Estimated by a model fitted to DFT

Formula & Space group & System & Method & Remark & Result \\
\hline
monoclinic zirconium oxide & - & Re–Ca complex (Re$_{Zr}$–Ca$_{Zr}$) & ML-hybrid DFT (HSE06) & - & binding energy (energy released on pairing) for (Ca$_{Zr}$-Re$_{Zr}$) (q = +3) formed from Ca$_{Zr}$ (q = 0) + Re$_{Zr}$ (q = +3) 0.29 eV \\
SiC (carborundum) & P6$_3$mc, #186 & vacancy-mediated Sn diffusion on the C sublattice, 4H, q=-1 & estimated DFT (r2SCAN) & - & migration barrier 5.09 eV \\
monoclinic hafnium dioxide & P2$_1$/c, #14 & Li–Li complex (Li$_{i}$–Li$_{i}$) & estimated hybrid DFT (HSE06) & shallow levels aren't counted & charge-state transition level (0/+2) referenced to the VBM 4.99 eV \\
GaN (gallium(III) nitride) & - & Ti–Be complex (Ti$_{Ga}$–Be$_{Ga}$) & ML-predicted hybrid DFT (HSE06) & - & binding energy (energy released on pairing) for (Be$_{Ga}$-Ti$_{Ga}$) (q = 0) formed from Be$_{Ga}$ (q = -1) + Ti$_{Ga}$ (q = +1) 0.58 eV \\
diamond cubic Si & Fd-3m & In on Si's site next to interstitial N & estimated hybrid DFT (HSE06) & - & binding energy (energy released on pairing) for Fermi level in the middle of the gap 1.02 eV \\
AlN (aluminium nitride) & - & Y–C complex (Y$_{Al}$–C$_{Al}$) & surrogate hybrid DFT (HSE06) & - & binding energy (energy released on pairing) for (C$_{Al}$-Y$_{Al}$) (q = -3) formed from C$_{Al}$ (q = -3) + Y$_{Al}$ (q = 0) 1.04 eV \\
low quartz (silicon dioxide) & - & K–Be complex (K$_{i}$–Be$_{Si}$) & ML-estimated hybrid DFT (HSE06) & - & binding energy (energy released on pairing) for Fermi level at the conduction band minimum 0.43 eV \\
Al$_2$O$_3$ (aluminium oxide) & R$\bar{3}$c, #167 & vacancy-mediated Br diffusion on the O sublattice, corundum, q=+1 & ML-DFT (r2SCAN) & - & migration barrier 4.82 eV \\